Estimates, from a fitted model

Columns: ML-estimated band gap energy [electron volts]; ML-estimated melting point [K]; ML-estimated volume modulus [GPa]; ML-estimated rigidity [gigapascals]; ML-estimated static dielectric constant ε_s
K0.06Tl0.94Cr5S8 | 0.99 1558 69 40.6 16.1
KN0.94Br0.06O3 | 4.09 578 17.2 8.4 4.94
RbYV3O8 | 1.36 1769 63 33.9 11.4
PtIF7 | 2.44 494 19.4 11.2 4.98
Y2BeS4 | 3.07 1735 72 31.2 12.1
Cu2Al0.03Ge0.97Se3 | 1.02 977 53 23.0 14.0
K3V2AsS11 | 1.72 813 17.9 9.5 8.9
In3Te0.01As0.99S3 | 1.67 1199 34.7 16.7 12.5
LiCdGeAgSe4 | 1.70 1014 44.2 15.1 9.6
Ge0.94Fe0.06O | 2.17 997 50 29.1 12.4
Ga2GeO5 | 5.33 1732 135 66 9.0
Eu2As0.1P0.9Br | 1.19 1576 34.9 23.0 12.7
SiV4S8 | 0.47 1634 85 45.0 12.6
Ge3NaSe8Yb | 1.59 1008 30.6 13.5 11.8
AgO2Sb | 2.56 944 41.8 17.5 13.0
SrPbSe3 | 0.99 1064 40.3 17.9 26.3